These calculated values have been blurred a little, so none is exact

crystal & symmetry & case & functional & remark & result \\
\hline
alpha-quartz silicon(IV) oxide & - & (P_Si–F_O) defect complex & approximate HSE06 & F_O–P_Si(+2) may not be converged & transition level ε(2+/0) measured from the VBM 3.15 eV \\
hafnium dioxide & Pca2_1, No. 29 & (Ta_Hf–Al_Hf) defect complex & approximate HSE06 & - & acceptor ionization energy (0/−) 5.33 eV \\